1. monoclinic ordered Mg0.5Cd0.5O [#8], point defect Li(Mg), optimal growth conditions for forming the defect: ML-r2SCAN with HSE06 band edges (remark: further charges may be stable) defect formation energy E^f for a mid-gap Fermi level 1.24 eV
2. monoclinic ordered RuSe0.5S1.5 [#4], point defect Rh(Ru): an ML model of the study of a defect (r2SCAN, against HSE06's band edges) (remark: further charges may be stable) defect formation energy (DFE) with E_F at the center of the band gap, under defect-favoring growth conditions 0.10 eV
3. rhombohedral zinc metatitanate [#148], point defect Na(Zn): an ML model of the study of a defect (r2SCAN, against HSE06's band edges) (remark: further charges may be stable) defect formation energy (DFE) with E_F at the center of the band gap, under defect-favoring growth conditions 0.37 eV
4. cubic yttrium gallium garnet [#230], point defect Sm(Y), optimal growth conditions for forming the defect: ML-r2SCAN with HSE06 band edges (remark: further charges may be stable) defect formation energy E^f for a mid-gap Fermi level 0.07 eV
5. cubic IrSbSe [#198], point defect F(Se), optimal growth conditions for forming the defect: ML-r2SCAN with HSE06 band edges (remark: further charges may be stable) defect formation energy E^f for a mid-gap Fermi level 1.88 eV
6. trigonal SrCa2P2 [#164], point defect Si(P), optimal growth conditions for forming the defect: ML-r2SCAN+rVV10 with HSE06 band edges (remark: further charges may be stable) defect formation energy E^f for a mid-gap Fermi level 1.20 eV
7. monoclinic Li2PbGeSe4 [#8], point defect Ag(i): an ML model of the study of a defect (r2SCAN, against HSE06's band edges) (remark: further charges may be stable) defect formation energy (DFE) with E_F at the center of the band gap, under defect-favoring growth conditions 0.69 eV
8. monoclinic GeAsSe [#12], point defect F(Se), optimal growth conditions for forming the defect: ML-r2SCAN+rVV10 with HSE06 band edges (remark: further charges may be stable) defect formation energy E^f for a mid-gap Fermi level 1.19 eV
9. triclinic Sr2MnGaS5 [#1], point defect F(S), optimal growth conditions for forming the defect: ML-r2SCAN with HSE06 band edges (remark: further charges may be stable) defect formation energy E^f for a mid-gap Fermi level 0.62 eV
10. rhombohedral La2RaGeO6 [#148], point defect V(La), optimal growth conditions for forming the defect: ML-r2SCAN with HSE06 band edges (remark: further charges may be stable) defect formation energy E^f for a mid-gap Fermi level -0.46 eV
11. tetragonal Al2GeSe [#122], point defect F(Se), optimal growth conditions for forming the defect: ML-r2SCAN with HSE06 band edges (remark: further charges may be stable) defect formation energy E^f for a mid-gap Fermi level 2.14 eV
12. GaAlAs2 [I-42d], Se on As's site, in the growth that favours it most: ML-r2SCAN with HSE06 band edges (remark: further charges may be stable) defect formation energy E^f for a mid-gap Fermi level 0.59 eV
13. monoclinic RhSbP [#14], point defect O(P), optimal growth conditions for forming the defect: ML-r2SCAN with HSE06 band edges (remark: further charges may be stable) defect formation energy E^f for a mid-gap Fermi level 2.44 eV
14. trigonal PbNd3Hf3SbO14 [#152], point defect Nd(i), optimal growth conditions for forming the defect: ML-r2SCAN with HSE06 band edges (remark: further charges may be stable) defect formation energy E^f for a mid-gap Fermi level 5.28 eV
15. triclinic Na2SiO2(OH)2·4H2O [#2], point defect Zr(Na), optimal growth conditions for forming the defect: ML-r2SCAN+rVV10 with HSE06 band edges (remark: further charges may be stable) defect formation energy E^f for a mid-gap Fermi level 3.39 eV
16. Bi4SiC4 [P63mc], Bi on Si's site, in the growth that favours it most: ML-r2SCAN with HSE06 band edges (remark: further charges may be stable) defect formation energy E^f for a mid-gap Fermi level 1.47 eV
17. Na3LiW2Mo4Se8 [P-1], W vacancy, in the growth that favours it most: ML-r2SCAN with HSE06 band edges (remark: further charges may be stable) defect formation energy E^f for a mid-gap Fermi level 2.12 eV
18. tetragonal Cs6InAs3 [#123], point defect As(In), optimal growth conditions for forming the defect: ML-r2SCAN with HSE06 band edges (remark: further charges may be stable) defect formation energy E^f for a mid-gap Fermi level 0.35 eV
19. hexagonal La3LuBeS7 [#173], point defect Be(La), optimal growth conditions for forming the defect: ML-r2SCAN with HSE06 band edges (remark: further charges may be stable) defect formation energy E^f for a mid-gap Fermi level 1.67 eV
20. orthorhombic Ba3Te2S [#71], point defect K(Ba): an ML model of the study of a defect (r2SCAN, against HSE06's band edges) (remark: further charges may be stable) defect formation energy (DFE) with E_F at the center of the band gap, under defect-favoring growth conditions -0.02 eV
21. tetragonal BaMgPF [#129], point defect V(F), optimal growth conditions for forming the defect: ML-r2SCAN+rVV10 with HSE06 band edges (remark: further charges may be stable) defect formation energy E^f for a mid-gap Fermi level -0.07 eV
22. orthorhombic Sc2TeS2 [#71], point defect Co(i): an ML model of the study of a defect (r2SCAN+rVV10, against HSE06's band edges) (remark: further charges may be stable) defect formation energy (DFE) with E_F at the center of the band gap, under defect-favoring growth conditions 0.43 eV
23. tetragonal beryllium silicon nitride [#122], point defect Be(i), optimal growth conditions for forming the defect: ML-r2SCAN with HSE06 band edges (remark: further charges may be stable) defect formation energy E^f for a mid-gap Fermi level 2.76 eV
24. LaGd7O12 [C2/c], interstitial Gd, in the growth that favours it most: ML-r2SCAN with HSE06 band edges (remark: further charges may be stable) defect formation energy E^f for a mid-gap Fermi level -0.18 eV